Calculated results with some random noise added

Within approximate DFT-r2SCAN, interstitial calcium diffusion in GaN (charge state +2) is found to have a ΔEm for migration in the (0 0 1) plane of 1.05 eV. Within approximate DFT-HSE06, a magnesium dopant on a silicon site paired with a magnesium dopant on a silicon site in 4H-CSi (remark: Mg_Si–Mg_Si can rearrange into a lower defect) is found to have an E_bind (Mg_Si^{-} + Mg_Si^{-} -> (Mg_Si–Mg_Si)^{2-}, energy released on pairing) of -0.26 eV. A scandium dopant on a hafnium site paired with copper at an interstitial site in monoclinic HfO2 [P2_1/c, monoclinic] was studied in approximate DFT-HSE06, where its E_bind (Sc_Hf^{-} + Cu_i^{-} -> (Sc_Hf–Cu_i)^{2-}, energy released on pairing) equals -0.02 eV. An aluminum dopant on a hafnium site paired with a scandium dopant on a hafnium site in monoclinic HfO4Zr [Pc, monoclinic] (alloy in an ordered configuration) was studied in approximate DFT-HSE06 (remark: the host may rearrange around Al_Hf–Sc_Hf(+1); the host may rearrange around Al_Hf–Sc_Hf(0)), where its E(+/0) - E_VBM equals 0.46 eV. Within approximate DFT-HSE06, arsenic at a substitutional site paired with carbon at a substitutional site in Si is found to have an E_bind (neutral defects, energy released on pairing) of -0.13 eV. A carbon dopant on an aluminum site paired with a silicon dopant on an aluminum site in α-Al2O3 [R-3c, rhombohedral] was studied in approximate DFT-HSE06 (remark: C_Al–Si_Al(-2) has rearranged away from the named sites; the host may rearrange around C_Al–Si_Al(-2)), where its E(−/2−) - E_VBM equals 6.43 eV. A strontium dopant on a lanthanum site paired with a zirconium dopant on a lanthanum site in A-La2O3 was studied in approximate DFT-HSE06, where its E_bind (Sr_La^{-} + Zr_La^{+} -> (Sr_La–Zr_La)^{0}, energy released on pairing) equals 0.22 eV. Within approximate DFT-HSE06, C on O's site next to Hf on Si's site in α-quartz SiO2 [P3221] (remark: C_O–Hf_Si(+4) can rearrange into a lower defect; C_O–Hf_Si(+4) has rearranged away from the named sites; C_O–Hf_Si(+4) may not be converged; the host may rearrange around C_O–Hf_Si(+4)) is found to have an E_bind (C_O^{2+} + Hf_Si^{0} + 2 h⁺ -> (C_O–Hf_Si)^{4+}, energy released on pairing) of 2.6 eV. A zirconium dopant on a scandium site paired with an oxygen-site vacancy in cubic O3Sc2 [Ia-3, cubic] was studied in approximate DFT-HSE06, where its E_bind (neutral defects, energy released on pairing) equals 0.36 eV.